C8Ag2Ge [Imm2] by ML-r2SCAN meta-GGA -> Poisson's ratio σ 0.290
Pd2As on Si(111), with segregated Ge by ML-r2SCAN with HSE06 band edges (remark: this method failed a lab check) -> Schottky barrier Φp 0.53 eV